Surrogate-model predictions for materials that may not exist (not calculations):

We ran ML-r2SCAN+U on ZrPd$_{3}$O$_{7}$ [P321] and found that its average linear thermal expansion coefficient at 300 K is 5.5 10⁻⁶/K.
When Na$_{2}$Mn$_{3}$PdSe$_{3}$O$_{12}$ [C2/m] is calculated with ML-r2SCAN, quasi-harmonic to first order, the average linear CTE at 300 K (r2SCAN) is 13.4 10⁻⁶/K.
We ran ML-r2SCAN, quasi-harmonic to first order on Ti$_{2}$GeSb$_{3}$ [Pmma] and found that its average linear CTE at 300 K (r2SCAN) is 11.7 10⁻⁶/K.
When Co$_{3}$IrSi$_{8}$ [Pm-3m] is calculated with ML-r2SCAN, quasi-harmonic to first order, the average linear CTE at 300 K (r2SCAN) is 8.0 10⁻⁶/K.